| crystal | space group | system | theory | remark | result |
|---|---|---|---|---|---|
| Li3InV2O8 | C2/m | - | ML-r²SCAN0 | - | energy of formation -2.44 eV/atom |
| hexagonal Cs$_3$Al$_6$H$_{12}$S$_4$Br | P6$_3$mc | - | ML-r2SCAN | without LO-TO splitting | top optical phonon 1832 cm-1 |
| monoclinic Mg$_2$Pd$_5$Au$_2$(31-1) surface | C2/m | - | an ML model of the study of adsorption in HSE06 (starting from r²SCAN's structures) | - | adsorption energy of COOH by HSE06 -1.12 eV |
| Au (111)/W$_2$C (111) (ζ-Fe2N type) interface | - | - | ML-r²SCAN+rVV10 | this method failed a lab check | work of separation 2.89 J/m² |
| orthorhombic Ag$_2$CuBrCl$_2$ | Cmc2$_1$ | - | ML-HSE06 | - | estimated band gap 2.14 eV |
| tetragonal Ti$_4$Pd$_5$Ag | P4/mmm | - | ML-r²SCAN+rVV10 | - | mean linear thermal expansion at 300 K 11.4 ppm/K |
| Ca (111)/Li$_2$O (111) (antifluorite type) interface | - | - | ML-r²SCAN+rVV10 | this method failed a lab check | work of separation 0.30 J/m² |
| RuSb on top of GaN (000-1) | - | - | ML-r2SCAN | - | interface energy 1.69 J/m² |
| rhombohedral Ti$_4$WC$_5$ | R-3m | - | ML-r²SCAN+rVV10 | - | shear modulus 221 GPa |
| Sr$_4$As$_2$O (001) on Pd (111), fit 2 | - | - | ML-r²SCAN+rVV10 | this method failed a lab check | work of separation 2.02 J/m² |
| ZrPd$_3$ on top of 4H-SiC (000-1) | - | - | ML-r2SCAN | - | interface energy 1.52 J/m² |
| cubic Mg$_6$SiTe$_8$(110) surface | F-43m | - | ML-r²SCAN+rVV10 | - | ionization energy 5.38 eV |
| amorphous Ti58Co22Hf20 oxide | - | - | ML-r²SCAN+rVV10 | a learned potential made the glass | formation energy -3.15 eV/atom |
| orthorhombic Mg$_3$RhSc(100) surface | Cmcm | - | ML-PBEsol | - | surface energy 1.02 J/m2 |
| rhombohedral CaSb$_2$Te$_4$ | R3m | - | ML-r2SCAN | without LO-TO splitting | top optical phonon 202 cm-1 |
| monoclinic VIn$_3$Te$_{12}$As$_3$ | C2/m | F at the Te position | ML-HSE06 | further charges may be stable | transition level above valence band (+1/0) 0.56 eV |